A machine-learned model estimated all of the following values to approximate the stated functional; they are not calculations or measurements. Some random noise has been added.

In estimated r2SCAN, the relaxed work of adhesion associated with Al(111) deposited over 1/3 ML of O on LiF(001) (rock salt structure) (remark: not checked against measurements) is about 0.3 J/m2.
Based on estimated HSE06, the pairing energy (isolated neutral defects minus neutral pair, positive if bound) for an interstitial Fe atom captured by a single vacancy in Si is estimated at 3.46 eV.
Estimated HSE06 pairing energy (isolated neutral defects minus neutral pair, positive if bound) for interstitial Ag immediately neighbouring a single S atom replacing O in Hf0.5Zr0.5O2 in hafnia's polar orthorhombic form, with Hf and Zr in alternate (001) planes: 0.27 eV.
For the relaxed adhesion energy (work per area to split the interface, minimized over which surface keeps the impurity) for Ag(001) on B-type pentoxide-type Nb2O5(111) with 1 ML of S trapped beneath the film (remark: not checked against measurements), the estimated r2SCAN value is about 0.1 J/m².
The estimated r2SCAN result for the segregation energy (negative when the best interface site is more stable than a site inside the semiconductor) of alpha-FeSi2 on Ge(001) with interstitial Ru at the interface (remark: an idealized interface) is -3.1 eV.
Evaluating the stepwise interstitial binding energy for the defect in germanium made by adding one Pt atom in an interstitial position to a vacancy with four Mg on neighbouring lattice sites (remark: all defects neutral) with estimated HSE06 gives about 3.1 eV.
Within estimated r2SCAN, the segregation energy (final minus initial energy as the dopant leaves the semiconductor interior for the best interface site) for an interface between Tl and Ge(111) containing the Bi-on-Ge substitution (remark: an idealized interface) comes to -1.7 eV.
In the case of In(101) on rock salt-type TiN(110) with 1.19 ML of O between them (remark: not checked against measurements), the separation energy per unit area (after relaxation, impurity kept on the side that minimizes the energy) from estimated r2SCAN is about 0.8 J/m².
For a system consisting of rutile TiO2 in which the O vacancy has captured the N interstitial, the estimated HSE06 binding energy (drop in energy from two distant neutral defects to one neutral pair) is 4.7 eV.
System: the W-on-Ge substitution and one O atom in place of a host Ge atom on neighbouring sites in SiGe, ordered as zinc blende (the real alloy is random); functional: estimated HSE06; defect-pair binding energy (all species neutral, positive for attraction): 1.14 eV.
The predicted neutral-state binding energy for Zr substituting for Si immediately neighbouring Li at a site normally held by Ge in SiGe, ordered as zinc blende (the real alloy is random), using estimated HSE06, is 2.9 eV.
The short answer is that the estimated r2SCAN interfacial work of separation (both surfaces relaxed, impurity retained by the one that binds it more strongly) for an interface holding 2.5 atoms of H per square nanometre between Cd(0001) and CoSi(110) (FeSi structure) (remark: not checked against measurements) is about 1.1 J/m².
We report the estimated r2SCAN segregation energy (negative when the best interface site is more stable than a site inside the semiconductor) for the BaSi/Ge(111) heterointerface hosting the Bi-on-Ge substitution (remark: an idealized interface) as about -1.8 eV.
Within estimated HSE06, the complex binding energy (sum of the two neutral formation energies minus that of the neutral pair) for the nearest-neighbour configuration of an extra Hf atom between lattice sites and Bi at a site normally held by Ge in germanium comes to 0.65 eV.
For a layer of Ni(111) on a substrate of Hf-ended orthorhombic perovskite-type SrHfO3(010) with 13.0 atoms of C per square nanometre sandwiched between them (remark: not checked against measurements), the estimated r2SCAN work of separation (relaxed, with the impurity staying on whichever surface gives the lower energy) is 0.24 J/m².
This section concerns Si (Fd-3m) with an extra Zr atom between lattice sites sitting right next to the W_Si substitutional defect, whose binding energy (drop in energy from two distant neutral defects to one neutral pair) in estimated HSE06 is 2.3 eV.
When a substitutional Mg atom at the buried interface of GdSi-covered Si(110) (remark: an idealized interface) is treated with estimated r2SCAN, the segregation energy per dopant atom is about -3.0 eV.
Question: For a defect pair in SiGe, ordered as zinc blende (the real alloy is random) with Ga occupying one Si site next to a single Cu interstitial, what is the defect binding energy (pair and separate parts all uncharged, positive means bound) in estimated HSE06? Answer: 1.61 eV.
